These calculated values have been blurred a little, so none is exact

bixbyite In2O3, extra, interstitial hydrogen atom beside carbon in place of one oxygen atom by approximate HSE06 (remark: the host may rearrange around C_O–H_i(+5); C_O–H_i(+5) may not be converged; the host may rearrange around C_O–H_i(+3)) -> E(+5/+3) − E_VBM 1.95 eV
zinc-blende GaAs, nearest-neighbor pair of a H atom at an interstitial site and a V_Ga vacancy by approximate HSE06 (remark: v_Ga–H_i can rearrange into a lower defect) -> -1/-2 charge-state transition energy above the VBM 0.73 eV
α-Al2O3, Zn substituting for Al directly beside an empty Al lattice site by approximate HSE06 (remark: Zn_Al–v_Al(+2) can rearrange into a lower defect; Zn_Al–v_Al can rearrange into a lower defect; v_Al(+2) can rearrange into a lower defect; the host may rearrange around v_Al(+2); v_Al can rearrange into a lower defect) -> binding energy (positive if they attract) (Zn_Al(0) + v_Al(+2) → Zn_Al–v_Al(+2)) 0.1 eV
wurtzite ZnO (space group P63mc), first-neighbour pair formed by a single N atom replacing O and substitutional N on the O site by approximate HSE06 -> binding energy when E_F lies at mid-gap 1.64 eV
α-quartz SiO2, single K interstitial next to substitutional C on the O site by approximate HSE06 -> binding energy of the complex formed via C_O(-1) + K_i(+1) → C_O–K_i(0) 1.86 eV
monoclinic HfO2 (space group P21/c), single C atom replacing O in the first coordination shell of a single Zr atom replacing Hf by approximate HSE06 -> +3/+1 level below the conduction band minimum 3.03 eV
MgO (space group Fm-3m), Ti migration by the interstitial mechanism, rock-salt, charge +4 by approximate HSE06 (remark: In r2SCAN another form that isn't compact lies up to 0.3 eV below the one that the barrier counts from) -> kinetic barrier to long-range diffusion (in all three dimensions) 2.3 eV
germanium, B on Ge's site next to interstitial H by approximate HSE06 (remark: at or just beyond a band edge in HSE06) -> ε(0/-2) − E_V 0.83 eV
4H-SiC, V_C-V_Si complex by approximate HSE06 (remark: v_Si can rearrange into a lower defect) -> association energy for v_C(+1) + v_Si(-1) → v_C–v_Si(0) 3.92 eV
alpha-GaN, S on N's site next to interstitial N by approximate HSE06 (remark: the host may rearrange around S_N–N_i(+2)) -> ε(+2/+1) measured down from the conduction band edge 2.76 eV
α-quartz GeO2 (space group P3121), nearest-neighbor pair of Y substituting for Ge and Si in place of one Ge atom by approximate HSE06 (remark: Si_Ge–Y_Ge can rearrange into a lower defect) -> 0/-1 thermodynamic level (from VBM) 1.45 eV
HfZrO4 (space group Pc), complex of a C_O substitution and a vacant O site, an ordered alloy by approximate HSE06 -> stabilization energy of the pair in C_O(0) + v_O(+2) → C_O–v_O(+2) 1.15 eV
hexagonal La2O3, Sr substituting for La paired with substitutional Zr on the La sublattice by approximate HSE06 (remark: the host may rearrange around Sr_La–Zr_La(-1)) -> transition level above valence band (-1/-2) 5.11 eV
c-BAs, single Be atom replacing B with the As vacancy as its nearest neighbour by approximate HSE06 (remark: Be_B–v_As(-1) can rearrange into a lower defect; Be_B–v_As can rearrange into a lower defect; v_As(0) can rearrange into a lower defect) -> binding energy of the pair in charge state -1 1.54 eV
antiferrodistortive SrTiO3, vacancy on the Sr sublattice and F at a site normally held by O side by side by approximate HSE06 (remark: sensitive to the host's soft mode; the perfect host can distort, which the reference lacks) -> complex binding energy for total charge -1 0.23 eV
HfSiO4 (space group I41/amd), F_O-Si_Hf pair by approximate HSE06 (remark: F_O–Si_Hf(-5) can rearrange into a lower defect; some electrons of F_O–Si_Hf(-5) may be the host's own; F_O–Si_Hf(-5) may not be converged) -> energy of the -1/-5 transition above the valence band top 7.46 eV
ZnSe (space group F-43m), mobile interstitial Mn with charge +1, zinc-blende, unpaired electrons: 4 by approximate r2SCAN -> migration energy (in all three dimensions) 0.45 eV
WSe2, Zn interstitial, q = +2, bulk 2H by approximate r2SCAN -> hopping barrier for long-range diffusion (within the (0 0 1) plane) 0.95 eV
Si2N2O (space group Cmc21), Cr migration by the interstitial mechanism, orthorhombic, charge +1, unpaired electrons: 5 by approximate HSE06 -> migration barrier (along [0 0 1]) 0.06 eV
BN (space group F-43m), Cl on interstitial sites in charge state +1, zinc-blende by approximate r2SCAN -> kinetic barrier to long-range diffusion (in all three dimensions) 2.96 eV
zinc-blende GaSb, first-neighbour pair formed by the Sb monovacancy and the Ga_Sb substitutional defect by approximate HSE06 (remark: Ga_Sb–v_Sb(-3) can rearrange into a lower defect; the host may rearrange around Ga_Sb–v_Sb(-3); Ga_Sb–v_Sb can rearrange into a lower defect; v_Sb(-1) can rearrange into a lower defect; v_Sb can rearrange into a lower defect) -> binding energy for E_F pinned at the conduction band's bottom 0.4 eV
molybdenite (MoS2) (space group P63/mmc), one P atom in place of a host S atom and the Cl_S substitutional defect on neighbouring sites by approximate HSE06 -> binding energy (positive if they attract) (between neutral defects) 0.96 eV
monoclinic ZrO2, Mg replacing a Zr atom next to Sc on the Zr site by approximate HSE06 (remark: the host may rearrange around Mg_Zr–Sc_Zr(0)) -> binding energy (positive if they attract) (between neutral defects) 0.82 eV
wurtzite AlN (space group P63mc), Hf substituting for Al by approximate HSE06 -> transition level above valence band (0/-1) 5.47 eV